compound, space group, case, method, remark, result
Mo (110) on TaN-terminated ε-TaN-structured TaN (0001), -, -, ML-r²SCAN+rVV10, this method failed a lab check, work of separation (WoS) 4.0 J m⁻²
Li₂MoN₂, "P6₃/mmc, No. 194", C substitutional on N, ML-r²SCAN with HSE06 band edges, further charges may be stable, acceptor level (-/0) above Ev 0.2 eV
Ta₂NiRu₅As₂, "R3m, No. 160", -, ML-r²SCAN, -, E_form -0.3 eV atom⁻¹
HfW₂ contact on 3C-SiC (100), -, -, ML-r²SCAN, -, interfacial energy σ 1.8 J m⁻²
BaCO₃, "Pnma, No. 62", Cl substitutional on O, ML-r²SCAN with HSE06 band edges, further charges may be stable, acceptor level (-/0) above Ev 3.7 eV
topaz (Al₂SiO₄F₂), -, "(010)-oriented surface, from the bulk band edges", ML-r²SCAN, -, E_vac − E_VBM 10.2 eV
PbTlO2Br, I4mm, -, ML-r²SCAN+rVV10, -, B0 44 GPa
BaLaScO4, P-62m, -, ML-r²SCAN, -, average linear thermal expansion coefficient at room temperature 11 ×10⁻⁶ K⁻¹